Estimates, from a fitted model

Table. ML-estimated polycrystalline bulk modulus [GPa].
H1 O1 Pr1 100
Fe1.9176Cr0.4794Co0.588O4 180
O7 Ta2 Zn2 140
LiCoAg2Sb2F15 37
C1 S1 Sb2 24
Si1 Yb3 35
CaSi0.32Pd2.95Pt0.05 120
Ho1 O4 Sb1 170
As6 C1 Ge4 Ho2 62
LaSm2Zr2CoO10 160
MnPtO2 190
Er1 Nb1 O4 180
Co2 Si1 Tm2 110
Hf5B6 210
CsGdSnSe3 26
Er2 S1 Sc1 70